{"compound": "CdKO6Pt2Rb", "space_group": "P-1, no. 2", "method": "ML-r2SCAN shifted to the HSE06 gap", "direct absorption edge (α = 10 μm⁻¹) [eV]": 3.79}
{"compound": "LiMnC4O8", "space_group": "Pnma", "method": "ML-r2SCAN shifted to the HSE06 gap", "direct absorption edge (α = 10 μm⁻¹) [eV]": 5.09}
{"compound": "O6Ra2WZn", "space_group": "Fm-3m, no. 225", "method": "ML-r2SCAN shifted to the HSE06 gap", "direct absorption edge (α = 10 μm⁻¹) [eV]": 4.75}
{"compound": "La2O4SiTe", "space_group": "Pbcm, no. 57", "method": "ML-r2SCAN shifted to the HSE06 gap", "direct absorption edge (α = 10 μm⁻¹) [eV]": 3.40}